CoCrMg$_{2}$ (space group P4/mmm) by ML-r²SCAN => largest site-resolved magnetic moment 3.2 Bohr magnetons
C$_{6}$H$_{4}$IN$_{3}$ (space group P2$_{1}$/c) by ML-r2SCAN+rVV10 => bulk-to-shear modulus ratio 2.4
BaCaNi$_{3}$Sb$_{2}$ (space group Pmma) by ML-r²SCAN => reflectivity at 450 nm 38 %
AuMnSr (space group F$\bar{4}$3m) by ML-r²SCAN => C$_{abs}$/V of a small sphere in water (700–1350 nm) 7.0 μm²/μm³
Mn$_{2}$ScZn (space group C2/m) by ML-r²SCAN => visible transmittance T$_{vis}$ at a film thickness of 10 nm 28 %
GeLa$_{6}$Sb$_{2}$Se$_{3}$ (space group R3) by ML-r2SCAN+rVV10 => volume 31 Å^3/atom
Ca$_{4}$Ce$_{3}$O$_{10}$ (space group I4/mmm) by ML-r²SCAN => m*$_{h}$,∥c 5 m_0
Mn$_{2}$NiTe$_{4}$ (space group C2) by ML-r2SCAN+rVV10 => reflectivity at 550 nm 41 %